Learned estimates of DFT results for materials that may not exist

We ran ML-r2SCAN+rVV10 with HSE06 band edges on the monoclinic Ga4GeO8(001)/orthorhombic Ca3AsN(100) heterointerface and found that its valence band offset ΔEv (positive if lower in Ca3AsN) is -3.97 eV.
When amorphous HfO2 with a Hf3Tl overlayer is calculated with ML-r2SCAN meta-GGA (remark: a learned potential made the glass; this method failed a lab check), the effective work function is 3.51 eV.
When Sr2(CN2)Br2 (space group C2/m, no. 12) is calculated with ML-HSE06 hybrid DFT, the electronic contribution to the dielectric constant is 3.11.
When P212121 KAs(001) on Pnnm RuSb2(110), fit 2 is calculated with ML-r2SCAN+rVV10 (remark: this method failed a lab check), the separation work is 0.53 J m⁻².
We ran ML-r2SCAN meta-GGA on Sc2Pd9Pt (space group P4/mmm) and found that its bulk modulus B is 171 GPa.
When an In0.6875Al0.3125As0.6875Sb0.3125/In0.5Al0.5As0.4375P0.5625 heterostructure (substrate: GaAs(110)) is calculated with ML-HSE06+SOC (remark: this method failed a lab check), the valence band offset ΔEv (positive if lower in In0.5Al0.5As0.4375P0.5625) is 1.04 eV.
We ran ML-r2SCAN meta-GGA on TiCuMoP2Au (space group P4mm, no. 99) and found that its ρ(300 K) is 38.3 uOhm cm.
We ran ML-DD-r2SCANH with spin-orbit coupling on CaMgS2 (space group R-3m, no. 166) and found that its estimated Eg is 4.54 eV.
We ran ML-r2SCAN+rVV10 with HSE06 band edges on the fluorite CaF2(110)/tetragonal CuInSe2(110) heterointerface and found that its valence band offset ΔEv (positive if lower in CuInSe2) is -5.11 eV.
When the SGeSi2As3(001) surface (space group C2/m, no. 12) is calculated with ML-r2SCAN+rVV10, the specific surface energy is 0.15 J m⁻².
When a Ne interstitial defect (Ne(i)) in Sn2RuTe2 (space group P21, no. 4) is calculated with an ML model of the study of a defect (r2SCAN+rVV10, against HSE06's band edges) (remark: further charges may be stable), the ΔHf of the defect at EF = E_VBM + Eg/2 in its most favorable growth limit is 1.21 eV.
When the (201) surface of YSb3 (space group Pmm2) is calculated with ML-BEEF-vdW, on RPBE's structures, the energy of adsorption Ead of oxygen at the BEEF-vdW level is -0.66 eV.
We ran ML-HSE06 hybrid DFT on K2WCl4F2 (space group C2/m, no. 12) and found that its estimated Eg is 1.97 eV.
We ran ML-r2SCAN+rVV10 with HSE06 band edges on Li on Zn's site in MgCdZn2Te4 (space group I-42m) (remark: further charges may be stable) and found that its transition level ε(0/-) measured from the VBM is 0.09 eV.
When AcNbO4 (space group P2/c) is calculated with ML-DFT (PBEsol), the ε(0) is 18.1.
We ran ML-r2SCAN meta-GGA on amorphous Zn57Ni43 (remark: a learned potential made the glass) and found that its formation energy is -0.09 eV per atom.
We ran ML-r2SCAN meta-GGA on the (113) surface of Ti2Ga5Ge (space group P42/nnm) and found that its electron work function is 4.27 eV.
We ran ML-r2SCAN+rVV10 on glassy Sb28Se63S9 (remark: a learned potential made the glass) and found that its Young's modulus (Y) is 18.6 GPa.
We ran ML-r2SCAN with HSE06 band edges on P on S's site in RhGeS (space group Pbca) (in the growth that favours it most) (remark: further charges may be stable) and found that its energy of defect formation with the Fermi level at the gap centre is 0.92 eV.
We ran ML-r2SCAN meta-GGA on Si and Zn on each other's sites in SmZn2Si2 (space group I4/mmm) (charge: 0) and found that its formation energy of a close antisite pair is 0.45 eV.
When CrFe2Pt (space group P321, no. 150) is calculated with ML-r2SCAN meta-GGA, the free-carrier plasma frequency is 3.60 eV.
When the (111) surface of Co5Sn2P2 (space group Cmce) is calculated with ML-r2SCAN meta-GGA, the electron work function is 4.57 eV.
We ran ML-r2SCAN+rVV10 with HSE06 band edges on the monoclinic Cu2SiS3(010)/cubic Li2S(110) heterointerface and found that its valence band offset ΔEv (positive if lower in Li2S) is 1.68 eV.
When an In0.5625Al0.4375As0.25P0.75/InAs0.5P0.5 heterostructure (substrate: InAs(110)) is calculated with ML-HSE06+SOC (remark: this method failed a lab check), the valence band offset ΔEv (positive if lower in InAs0.5P0.5) is -0.10 eV.